Estimated by a model fitted to DFT

AlN [P63mc], migration of interstitial oxygen, wurtzite, charge +2 / surrogate r2SCAN / migration barrier: 2.13 eV
fluorite CaF2, complex of Ta on the Ca site and the Ca vacancy / ML-HSE06 / association energy for Ta_Ca(+3) + v_Ca(-2) → Ta_Ca–v_Ca(+1): 2.55 eV
germanium, complex of an arsenic atom occupying a germanium site and platinum substituting for germanium / estimated HSE06 / neutral binding energy: 0.92 eV
SiC, +2 state of interstitial Ni atoms, 3C / surrogate r2SCAN / migration energy: 2.77 eV
diamond cubic Si [Fd-3m], Cl interstitial beside a Ge_Si substitution / ML-estimated HSE06 / energy lowering upon pairing, Ge_Si(0) + Cl_i(0) → Ge_Si–Cl_i(0): -0.05 eV
zinc-blende GaAs, Re occupying one Ga site with one P atom in place of a host Ga atom as its nearest neighbour / ML-predicted HSE06 / energy lowering upon pairing, P_Ga(+1) + Re_Ga(0) → P_Ga–Re_Ga(+1): 0.4 eV
tetragonal SrTiO3 [I4/mcm], Al on Sr's site next to Zr on Sr's site / estimated HSE06 (remark: shallow levels aren't counted) / +3/+1 level, VBM-referenced: 3.29 eV
C [Fd-3m], complex of Be at a site normally held by C and one Ga atom in place of a host C atom at nearest-neighbour separation / ML-HSE06 (remark: shallow levels aren't counted) / transition level for 0/-1 relative to the VBM: 1.61 eV
Y2O3 [Ia-3], Se interstitial, q = -2, bixbyite / estimated r2SCAN / migration barrier: 1.64 eV
wurtzite GaN, complex of an extra, interstitial Ga atom and a Ga atom at an interstitial site / estimated HSE06 / charge-conserving binding energy for Ga_i(+1) + Ga_i(+1) + e⁻ → Ga_i–Ga_i(+1): 1 eV
cubic BAs, complex of a single Mg atom replacing B and a single Zr atom replacing B at nearest-neighbour separation / ML-predicted HSE06 / binding energy for E_F pinned at the valence band's top: 0.4 eV
quartz-type GeO2, extra, interstitial oxygen atom beside the germanium vacancy / ML-estimated HSE06 (remark: shallow levels aren't counted) / energy of the -3/-4 transition above the valence band top: 5.36 eV
bulk 2H-WS2, interstitial Zr [0] / surrogate r2SCAN / activation energy for migration: 1.63 eV
rutile TiO2 [P42/mnm], nearest-neighbor pair of zirconium at a titanium site and a magnesium atom occupying a titanium site / ML-predicted HSE06 (remark: shallow levels aren't counted) / ε(0/-2) above the valence band maximum: 0.46 eV
NiSi2, Ga on Ni moving with a neighbouring V_Ni, fluorite-type / surrogate r2SCAN / migration barrier: 3.46 eV
hexagonal La2O3, one Ti atom in place of a host La atom with the Re_La substitutional defect as its nearest neighbour / ML-HSE06 / energy gain upon Re_La(+1) + Ti_La(0) → Re_La–Ti_La(+1): 0.54 eV